Predictions of a model fitted to DFT

BaPdF6 [R-3m]
functional: ML-r2SCAN
energy of the next conduction band above the lowest one: 0.06 eV

Sr5Pt2O9 [P321]
functional: ML-r2SCAN
energy of the next conduction band above the lowest one: 0.00 eV

GaBiCa2Se5 [Cmc21]
functional: ML-r²SCAN+rVV10
energy of the next conduction band above the lowest one: 0.33 eV

AlTlPo2 [I4/mcm]
functional: ML-r²SCAN+rVV10
energy of the next conduction band above the lowest one: 1.25 eV

AgLi3(NO3)4 [R32]
functional: ML-r2SCAN
energy of the next conduction band above the lowest one: 0.51 eV

Na2PdSnF8 [P-1]
functional: ML-r2SCAN
energy of the next conduction band above the lowest one: 1.79 eV

HgBiSb3TeS3 [P-1]
functional: ML-r²SCAN+rVV10
energy of the next conduction band above the lowest one: 0.37 eV

TaNa2CsS4 [Ama2]
functional: ML-r²SCAN+rVV10
energy of the next conduction band above the lowest one: 0.03 eV

V2Sc2RbCs7As4O22 [Pc]
functional: ML-r2SCAN
energy of the next conduction band above the lowest one: 0.01 eV

ScLi3Br6 [C2]
functional: ML-r²SCAN+rVV10
energy of the next conduction band above the lowest one: 0.03 eV

Ag3CsS2 [P-3m1]
functional: ML-r²SCAN+rVV10
energy of the next conduction band above the lowest one: 0.47 eV

InNi2Hf2Sb [I-42d]
functional: ML-r2SCAN
energy of the next conduction band above the lowest one: 0.01 eV

Na6O(AsO4)Cl [F-43m]
functional: ML-r²SCAN+rVV10
energy of the next conduction band above the lowest one: 2.93 eV

KFr2Sb2Br9 [P-3m1]
functional: ML-r²SCAN+rVV10
energy of the next conduction band above the lowest one: 0.25 eV

ZnSO3·5H2O [P1]
functional: ML-r²SCAN+rVV10
energy of the next conduction band above the lowest one: 1.62 eV

PbEu(CN2)Cl2 [Cm]
functional: ML-r2SCAN
energy of the next conduction band above the lowest one: 0.52 eV